Properties predicted by machine learning for known or invented materials:

monolayer phosphorene on AuIn2(111) | ML-r2SCAN+rVV10 | unrelaxed work of separation: 0.59 J/m²
a-SiTiOx (Si:Ti = 72:28) | ML-DFT-r2SCAN (remark: a learned potential made the glass) | static dielectric constant: 5.88
RbNbO₃/BiAlO₃ heterojunction on a (001) Ba₀.₅Ca₀.₅SnO₃ substrate | an ML model of a dielectric-dependent hybrid + SOC (remark: this method failed a lab check) | electron barrier from the first layer into the second: 0.21 eV
ZnCr₃O(PO₄)₃ in P2₁/m | ML-r2SCAN and HSE06 | static dielectric constant: 8.0
KGdZnSe3 in Cmcm | ML-DFT-HSE06 | predicted band gap: 3.05 eV
RaBe(CO₃)₂(101̄) surface in C2/c | ML-DFT-r2SCAN | surface energy: 0.38 J/m²
PdCuAu in Ibam | ML-BEEF-vdW | formation energy: -0.10 eV per atom
amorphous silicon magnesium titanium oxynitride (Si₀.₅₂Mg₀.₃₄Ti₀.₁₄O₁.₂₇N₀.₂₆) | ML-DFT-r2SCAN (remark: a learned potential made the glass) | formation energy: -2.61 eV/atom
Fm3̄m YN(100)/Cmcm BaZnOS(110) heterojunction | ML-r2SCAN+rVV10 with HSE06 band edges | valence offset (film less substrate): 0.57 eV
NiCoF4 in I4/mcm | ML-DFT-r2SCAN | electron effective mass: 6.5 electron masses
Mg₂Ni₃O₈ in C2/c | ML-DFT-HSE06 | predicted band gap: 2.50 eV
NbNi₅ in Cmmm | ML-r2SCAN+rVV10 | shear modulus: 97 GPa
Sb2(SO4)3 in P21/c, Cl on O's site, in the growth that favours it most | ML-r2SCAN with HSE06 band edges (remark: further charges may be stable) | formation energy with Fermi level in mid gap: 1.52 eV
ZnLaAgSe₂S in Cmcm | ML-r2SCAN+rVV10 | hole mass: 0.92 m_e
amorphous B58W42 oxide | ML-r2SCAN+rVV10 (remark: a learned potential made the glass) | formation energy: -2.32 eV/atom
Ni₂BiSb in P6̄m2 | ML-DFT-r2SCAN | bulk modulus: 114 GPa